ML estimates for known or invented materials

## Fm-3m BaF2(111)/Cmc2_1 Sr2Nb2O7(010) stack, lattice match 2
ML-r²SCAN+rVV10 with HSE06 band edges results
valence offset (film less substrate): -1.94 eV

## La0.64P0.36O1.72N0.09 glass
ML-r²SCAN+rVV10 results
remark: a learned potential made the glass
Young's modulus: 70 GPa